Estimates for ideal, clean interfaces

ML-estimated r2SCAN+rVV10 run on P42/mnm Ti2N(111) on R3m NiS(02-21) finished: ideal work of separation = 4.1 J/m²
ML-estimated r2SCAN+rVV10 run on NiAl (110)/Bi2O3 (−101) interface (remark: this method failed a lab check: a work of adhesion's change between two substrates) finished: ideal work of separation = 1.1 J/m²
ML-estimated r2SCAN+rVV10 run on P42/mnm TiO2(100) on Fm-3m CoO(100) finished: ideal work of separation = 1.2 J/m²
ML-estimated r2SCAN+rVV10 run on rhombohedral KPrS2 (10-14) with a trigonal Ti2O (10-10) overlayer (remark: this method failed a lab check: work of separation) finished: ideal work of separation = 1.5 J/m²
ML-estimated r2SCAN+rVV10 run on cubic ScPt (111) with a cubic Al (100) overlayer finished: ideal work of separation = 3 J/m²
ML-estimated r2SCAN+rVV10 run on hexagonal Tc (10-11) with a tetragonal In (101) overlayer finished: ideal work of separation = 3 J/m²
ML-estimated r2SCAN+rVV10 run on orthorhombic CuSe2 (001) with a hexagonal WB2 (10-12) overlayer finished: ideal work of separation = 2.5 J/m²
ML-estimated r2SCAN+rVV10 run on Ga (010)/NaCl (110) interface (remark: this method failed a lab check: a work of adhesion's change between two substrates) finished: ideal work of separation = 0.3 J/m²
ML-estimated r2SCAN+rVV10 run on cubic CaO (100) with a trigonal BaMg2Sb2 (0001) overlayer finished: ideal work of separation = 0.8 J/m²
ML-estimated r2SCAN+rVV10 run on tetragonal Si3Ge (112) [diamond structure (110)] with an orthorhombic ScGe2 (010) overlayer (remark: this method failed a lab check: work of separation) finished: ideal work of separation = 2.3 J/m²
ML-estimated r2SCAN+rVV10 run on hexagonal Hf (10-11) with a cubic ZrIr3 (110) overlayer finished: ideal work of separation = 6.2 J/m²
ML-estimated r2SCAN+rVV10 run on trigonal Nd2O2S (0001) with a cubic AlAs (111)B overlayer finished: ideal work of separation = 1.4 J/m²